Task: estimate the ML-r²SCAN result for a (100) slab of cubic TmMgS2 (thulium magnesium sulfide) in Fd-3m, no. 227.
Answer: surface energy per unit area 0.58 J/m^2

Task: estimate the ML-r²SCAN result for CdUB2O7 in Pbcm (remark: without LO-TO splitting).
Answer: maximum zone-center phonon frequency (no LO-TO splitting) 1433 cm-1